ML estimates for possibly hypothetical materials (not simulated directly)

amorphous Si58Al23B19 oxide
functional: ML-r²SCAN+rVV10
remark: a learned potential made the glass
elastic modulus: 63 GPa

Ga7C (P1)
functional: ML-DFT (r2SCAN)
ω_p: 4.66 eV